These calculated values have been blurred a little, so none is exact

3C-SiC (space group F-43m), B on C's site next to N on C's site
functional: approximate hybrid DFT (HSE06)
E_bind (isolated defects minus complex) for (B_C-N_C)⁺ from B_C⁰ + N_C⁺: 0.12 eV

monoclinic hafnium oxide (space group P2_1/c), complex formed by La on the Hf site and Zr on the Hf site
functional: approximate hybrid DFT (HSE06)
remark: the host may rearrange around La_Hf(+1)
E_bind (isolated defects minus complex) for (La_Hf-Zr_Hf)⁺ from La_Hf⁺ + Zr_Hf⁰: -0.33 eV